Predictions of a model fitted to DFT.

Task: estimate the ML-r²SCAN result for a Ti2AlN contact on ZnO(0001).
Answer: areal energy density of the interface -4.73 J/m2

Q: What does ML-r²SCAN give for a LaZn4 contact on 6H-SiC(0001)?
A: The areal energy density of the interface is 1.74 J/m2.

Task: estimate the ML-r²SCAN result for ZrCo2 on InAlAs2(110).
Answer: areal energy density of the interface 0.67 J/m2

Q: What does ML-r²SCAN give for an Y2In contact on α-Ga2O3(0001)?
A: The areal energy density of the interface is -6.13 J/m2.

Q: What does ML-r²SCAN give for a Fe3Si contact on diamond(001)?
A: The areal energy density of the interface is 4.56 J/m2.

Q: What does ML-r²SCAN give for a MgRh contact on Si(001), with segregated Ge?
A: The areal energy density of the interface is -0.57 J/m2.

Task: estimate the ML-r²SCAN result for TiSi on Cd2SeTe(110).
Answer: areal energy density of the interface 0.77 J/m2

Q: What does ML-r²SCAN give for a VIr contact on AlGaSb2(110)?
A: The areal energy density of the interface is 0.85 J/m2.